At the ML-DFT-r2SCAN level, Sr$_3$Mo$_2$O$_8$ (0001) (R$\bar{3}$m, no. 166) shows a tensile surface stress τ averaged over in-plane directions of 0.29 N/m. At the ML-DFT-r2SCAN level, Y$_3$GaO$_6$ (110) (Cmc2$_1$, no. 36) shows a tensile surface stress τ averaged over in-plane directions of 0.23 N/m. According to ML-DFT-r2SCAN, samarium (0001) (P6$_3$/mmc, no. 194) has a tensile surface stress τ averaged over in-plane directions of 0.70 N/m. At the ML-DFT-r2SCAN level, the (100) surface of Pr3AlC (Pm-3m) shows a tensile surface stress τ averaged over in-plane directions of 1.04 N/m. At the ML-DFT-r2SCAN level, the (001) surface of LaPt2CuAl (I-4m2) shows a tensile surface stress τ averaged over in-plane directions of 0.69 N/m. At the ML-DFT-r2SCAN level, ErAl$_2$Ir$_2$ (10$\bar{1}$0) (P$\bar{3}$m1, no. 164) shows a tensile surface stress τ averaged over in-plane directions of 1.18 N/m. At the ML-DFT-r2SCAN level, Ca$_5$Pd$_2$Al (112) (I4/mcm, no. 140) shows a tensile surface stress τ averaged over in-plane directions of 0.43 N/m. According to ML-DFT-r2SCAN, SrCuAu$_3$ (001) (Cmmm, no. 65) has a tensile surface stress τ averaged over in-plane directions of 0.78 N/m. At the ML-r2SCAN+rVV10 level, the (010) surface of Ba2BiInS5 (Cmc21) shows a tensile surface stress τ averaged over in-plane directions of 0.24 N/m. According to ML-DFT-r2SCAN, Hf$_2$Pd$_5$Zr$_4$ (010) (Cmce, no. 64) has a tensile surface stress τ averaged over in-plane directions of 1.58 N/m. According to ML-r2SCAN+rVV10, MgInAl$_2$AsSe$_4$ (101) (P1, no. 1) has a tensile surface stress τ averaged over in-plane directions of 0.25 N/m. At the ML-DFT-r2SCAN level, SrCu$_3$Al$_9$ (01$\bar{1}$2) (R32, no. 155) shows a tensile surface stress τ averaged over in-plane directions of 1.29 N/m.